ML-r2SCAN+U+rVV10 gives SrPb2MnBr8 (P2/m) an estimated band gap of 3.28 eV.